Estimated by a model fitted to DFT

- ZrN, substitutional Zn on the N sublattice diffusing with a N vacancy, rock-salt: surrogate r2SCAN migration barrier 3.59 eV
- Al2O3 in R-3c, Ni on Al moving with a neighbouring V_Al with charge -3, corundum: estimated r2SCAN energy barrier for diffusion (excluding formation) 2.33 eV
- cassiterite (SnO2), tin vacancy beside zirconium at a tin site: ML-estimated HSE06 (remark: shallow levels aren't counted) thermodynamic +1/0 level above the valence band 0.86 eV
- wurtzite ZnO, vacancy left by a missing Zn atom directly beside substitutional P on the Zn site: ML-predicted HSE06 charge-neutral pair binding energy 4.86 eV
- diamond cubic Si in Fd-3m, titanium substituting for silicon paired with a cobalt atom at an interstitial site: estimated HSE06 defect-pair binding energy for Ti_Si(0) + Co_i(+1) → Ti_Si–Co_i(+1) 0.25 eV
- zinc-blende GaP in F-43m, Sc_Ga-Si_Ga complex: ML-estimated HSE06 binding energy when E_F lies at the conduction band's bottom 0.05 eV
- h-BN in P63/mmc, tin atom occupying a boron site beside silicon on the boron site: estimated HSE06 pair binding energy at total charge +2 -0.82 eV
- 4H-SiC, Al at a site normally held by C next to an extra O atom between lattice sites: ML-predicted HSE06 binding energy (positive if they attract) (Al_C(+1) + O_i(+1) → Al_C–O_i(+2)) 2.16 eV
- zinc-blende ZnS, Sn on Zn's site next to interstitial C: ML-HSE06 energy lowering upon pairing, Sn_Zn(0) + C_i(-2) → Sn_Zn–C_i(-2) 0.94 eV
- polar orthorhombic HfO2, nearest-neighbour configuration of substitutional Nb on the Hf site and the Zr-on-Hf substitution: ML-HSE06 fixed-charge binding energy for Nb_Hf(+1) + Zr_Hf(0) → Nb_Hf–Zr_Hf(+1) 0.01 eV
- bixbyite In2O3, single Mg atom replacing In and a single K interstitial on neighbouring sites: ML-HSE06 binding energy (positive if they attract) (Mg_In(-1) + K_i(+1) → Mg_In–K_i(0)) 0.69 eV
- beta-Ga2O3 in C2/m, Li on Ga's site next to interstitial F: ML-estimated HSE06 binding energy for all-neutral constituents 1.58 eV
- HfZrO4 in Pc, nearest-neighbor pair of Cu in place of one Zr atom and B substituting for Hf, an ordered alloy: ML-HSE06 (remark: shallow levels aren't counted) 0/-1 transition level relative to the CBM (downward) 4.45 eV
- A-type La2O3, substitutional C on the O site in the first coordination shell of one Be atom in an interstitial position: ML-predicted HSE06 energy lowering upon pairing, C_O(+4) + Be_i(+2) → C_O–Be_i(+6) -0.76 eV
- rock-salt MgO, In on Mg's site next to P on O's site: ML-HSE06 (remark: shallow levels aren't counted) 0/-1 level relative to the VBM 6.44 eV
- SrTiO3, Si(i) with charge 0, tetragonal: ML-predicted r2SCAN energy barrier for diffusion (excluding formation) 1.28 eV
- fluorite CaF2, S replacing a F atom beside C on the Ca site: ML-estimated HSE06 (remark: shallow levels aren't counted) position of the -1/-3 level above the VBM 7.33 eV
- zinc-blende GaAs, Ca on Ga's site next to O on As's site: ML-predicted HSE06 (remark: shallow levels aren't counted) transition level above valence band (0/-2) 1.26 eV
- beta-Si3N4 in P63/m, B substituting for Si paired with the Cd_Si substitutional defect at nearest-neighbour distance: ML-HSE06 fixed-charge binding energy for B_Si(-1) + Cd_Si(-2) → B_Si–Cd_Si(-3) -0.91 eV
- wurtzite GaN, Ca_Ga-Re_Ga pair: ML-HSE06 (remark: shallow levels aren't counted) position of the 0/-1 level above the VBM 2.98 eV
- bulk 2H-WS2, Si_S substitutional defect adjacent to one Al atom in place of a host W atom: estimated HSE06 binding energy (positive if they attract) (Al_W(-2) + Si_S(-1) → Al_W–Si_S(-3)) -0.28 eV
- α-quartz SiO2, single Li interstitial adjacent to O at an interstitial site: ML-predicted HSE06 binding energy of the neutral pair 4.97 eV
- zinc-blende ZnSe, complex of a Si atom occupying a Zn site and interstitial H: ML-predicted HSE06 (remark: shallow levels aren't counted) thermodynamic +3/+1 level above the valence band 0.6 eV
- zinc-blende InP in F-43m, Ga atom occupying a P site paired with N on the P site: ML-predicted HSE06 (remark: shallow levels aren't counted) transition level above valence band (+2/+1) 0.09 eV
- α-Ge, interstitial Cu atom in the first coordination shell of a single P atom replacing Ge: surrogate HSE06 complex binding energy, P_Ge(+1) + Cu_i(+1) + 2 e⁻ → P_Ge–Cu_i(0) 0.12 eV
- Si2N2O, +1 state of the interstitial Re atom, orthorhombic: estimated r2SCAN migration barrier 0.81 eV
- diamond, -1 state of Ag_int: ML-r2SCAN activation energy for migration 5.3 eV
- Y2O3, vacancy-mediated W_Y (V_Y partner) in charge state 0, bixbyite: ML-estimated r2SCAN activation energy for migration 3.26 eV
- wurtzite AlN, Mg_Al-Sc_Al complex: ML-predicted HSE06 binding energy for Mg_Al(-1) + Sc_Al(0) → Mg_Al–Sc_Al(-1) 0 eV
- alpha-quartz GeO2 in P3121, In_Ge-H_i pair: surrogate HSE06 charge-neutral pair binding energy 5.21 eV
- AlAs in F-43m, Mo on interstitial sites, q = 0, zinc-blende: ML-estimated r2SCAN long-range migration barrier 1.47 eV
- 2H-MoS2 in P63/mmc, complex of substitutional In on the Mo sublattice and a Cr_i interstitial: surrogate HSE06 binding energy (attraction positive) for In_Mo(-2) + Cr_i(+2) → In_Mo–Cr_i(0) 1.89 eV